amorphous SiO2/HfO2 with a mixed-oxide dipole layer (75% Gd, 25% Sm)
functional: ML-r2SCAN
remark: a learned potential made the glass; this method failed a lab check; the HfO2 is largely crystalline
Vth change: -0.461 V

monoclinic InLiKCl5 in C2/c
functional: ML-r²SCAN+rVV10
electron band mass: 0.74 m0

triclinic C17H16N2S in P-1
functional: ML-r2SCAN
average LTC at 300 K excluding isotope scattering, from r2SCAN Boltzmann transport calculations: 1.48 W/mK

amorphous Ta72B28 oxide
functional: ML-r²SCAN with HSE06's shift
remark: a learned potential made the glass; this method failed a lab check
estimated Tauc band gap: 4.78 eV

orthorhombic RuSi2 in Cmcm, (021) slab
functional: ML-r²SCAN+rVV10
E_vac − EF: 5.05 eV

monoclinic NiBa2Ge2TeS6 in Cc
functional: ML-r2SCAN
shear elastic modulus: 14.2 GPa

LiRe31P8B12 in Pm, (001) surface
functional: ML-RPBE
NH2 adsorption energy (RPBE): -0.55 eV

crystalline Ir3Ni/a-HfSiO4 interface, with 4.5 O/nm² at the interface
functional: ML-r2SCAN
remark: a learned potential made the glass
rigid work of separation: 0.93 J/m2

rhombohedral In4Ti2Zr in R-3
functional: ML-r2SCAN
bare plasma frequency ωpl: 2.33 eV

trigonal AgTmP2Se6 in P-31c
functional: ML-r²SCAN+rVV10
electron band mass: 1.35 m0

rhombohedral Fe8Nb3Sc in R3m
functional: ML-r2SCAN
bare plasma frequency ωpl: 3.01 eV

Y3GaTe6 in Cmc21, Zr on Y's site
functional: ML-HSE06
remark: further charges may be stable
(+/0) donor level above the valence band: 1.17 eV

silicon aluminum lanthanum zirconium oxynitride glass (Si0.55Al0.24La0.12Zr0.09O1.087N0.488)
functional: ML-r²SCAN+rVV10
remark: a learned potential made the glass
Young's modulus E: 124 GPa

rhombohedral Na31AuS8O32Te8 in R3
functional: ML-HSEsol
estimated band gap Eg: 2.96 eV

orthorhombic Nb2Mg2O7 in Pna21, (120) slab
functional: an ML model of the study of adsorption in HSE06+D4 (starting from r²SCAN's structures)
H* adsorption energy ΔE_ads (hybrid DFT, HSE06+D4): 0.06 eV

SiH glass (atomic ratio Si:H = 45:55, density 1.691 g/cm³)
functional: ML-r²SCAN+rVV10
remark: a learned potential made the glass
formation energy: 0.14 eV/atom

tetragonal SrTe3O8 in P42/m, (110) slab, from the bulk band edges
functional: ML-HSE06
ionization potential (IP): 5.59 eV

trigonal Zn2CaS3 in P-3m1
functional: ML-r2SCAN
hole effective mass mp*: 0.83 m0

amorphous Si54P25Ti11Hf10 oxide
functional: ML-r²SCAN+rVV10
remark: a learned potential made the glass
formation energy: -2.91 eV/atom

Y3Mg4Be2C12 in P4mm
functional: ML-r2SCAN
incompressibility: 117 GPa

tetragonal GaAgS2 in I-42d, native Ag interstitial
functional: ML-HSE06
remark: further charges may be stable
(+/0) donor level above the valence band: 2.26 eV

La4ZnCdS8 in C2
functional: ML-r2SCAN
electronic contribution to the dielectric constant from r2SCAN: 6.62

Rb2Mg3GeP4 in C222
functional: ML-r²SCAN+rVV10
shear elastic modulus: 19.5 GPa

SrO2(001) [I4/mmm]/Ba2HfS4(001) [I4/mmm] stack
functional: ML-r²SCAN+rVV10 with HSE06 band edges
valence band offset ΔEv (positive if lower in Ba2HfS4): -1.03 eV